Surrogate-model predictions

Formula & Method & Remark & Result \\
\hline
KInTe$_2$(110) deposited on potassium cuprate(III) (010) & estimated r2SCAN+rVV10 & - & work of separation (WoS) 0.39 J m⁻² \\
Ag$_3$Sn(001) deposited on hexagonal molybdenum ditelluride (0001) & estimated r2SCAN+rVV10 & this method failed a lab check: work of separation & work of separation (WoS) 0.55 J m⁻² \\
Pm-3m HoRh(111) on P4/mmm PdHg(110) & estimated r2SCAN+rVV10 & - & work of separation (WoS) 2.62 J m⁻² \\
P212121 KAs(010) on Pm-3m BaSnO3(110) & estimated r2SCAN+rVV10 & - & work of separation (WoS) 0.61 J m⁻² \\
P21/c NdSe2(100) on P4/nmm BiOF(001) & estimated r2SCAN+rVV10 & - & work of separation (WoS) 0.63 J m⁻² \\
tin(110) deposited on SrSn(010) & estimated r2SCAN+rVV10 & - & work of separation (WoS) 0.94 J m⁻² \\
P4/mmm FePt(001) on Pnma IrSi(011) & estimated r2SCAN+rVV10 & - & work of separation (WoS) 3.7 J m⁻² \\
PZT 50/50 (100) [perovskite (110)] deposited on sodium bromide (110) & estimated r2SCAN+rVV10 & - & work of separation (WoS) 0.8 J m⁻² \\
titanium ditelluride (0001) deposited on SrSn(001) & estimated r2SCAN+rVV10 & - & work of separation (WoS) 0.65 J m⁻² \\
I4/mmm In(110) on Pbcn AlTaO4(010) & estimated r2SCAN+rVV10 & this method failed a lab check: work of separation & work of separation (WoS) 0.54 J m⁻² \\
TiRe(110) deposited on thulium oxide (110) & estimated r2SCAN+rVV10 & this method failed a lab check: work of separation & work of separation (WoS) 2.35 J m⁻² \\
vanadium phosphide (10$\bar{1}$0) deposited on IGZO(11$\bar{2}$0) & estimated r2SCAN+rVV10 & this method failed a lab check: work of separation & work of separation (WoS) 1.26 J m⁻² \\
YRh$_2$(100) deposited on YIr$_2$(100) & estimated r2SCAN+rVV10 & - & work of separation (WoS) 5.02 J m⁻² \\
film of copper(111) on lanthanum aluminate (11$\bar{2}$0) & estimated r2SCAN+rVV10 & this method failed a lab check: a work of adhesion's change between two substrates & interfacial cleavage energy 1.04 J m⁻² \\
manganese aluminum (001) deposited on magnesium hydride (100) & estimated r2SCAN+rVV10 & this method failed a lab check: work of separation & work of separation (WoS) 1.48 J m⁻² \\
P63/mmc Nb2AlC(0001) on Fm-3m Be2C(111) & estimated r2SCAN+rVV10 & this method failed a lab check: work of separation & work of separation (WoS) 4.56 J m⁻² \\
erbium arsenide (100) deposited on LaPt$_2$(100) & estimated r2SCAN+rVV10 & - & work of separation (WoS) 1.96 J m⁻² \\
ditantalum nitride (0001) deposited on Ti$_2$AlC(0001) & estimated r2SCAN+rVV10 & - & work of separation (WoS) 6.37 J m⁻² \\
Pm-3m NdHg(111) on P-3m1 Cs2PtC2(11-20) & estimated r2SCAN+rVV10 & this method failed a lab check: work of separation & work of separation (WoS) 1.06 J m⁻² \\
CuAl(11$\bar{2}$) deposited on sodium(100) & estimated r2SCAN+rVV10 & - & work of separation (WoS) 1.15 J m⁻² \\
Nb$_4$O$_5$(101) deposited on Y$_3$Ge$_4$(001) & estimated r2SCAN+rVV10 & - & work of separation (WoS) 2.41 J m⁻² \\
FeCo(110) deposited on nickel nitride (0001) & estimated r2SCAN+rVV10 & - & work of separation (WoS) 4.56 J m⁻² \\
Fm-3m Pb(100) on I4/m Nb4N5(001) & estimated r2SCAN+rVV10 & - & work of separation (WoS) 0.92 J m⁻² \\
Fe(110) on TiSi2(111) (C54 structure) & estimated r2SCAN+rVV10 & this method has passed no lab check, and failed one on pairs that react & interfacial cleavage energy 4.06 J m⁻² \\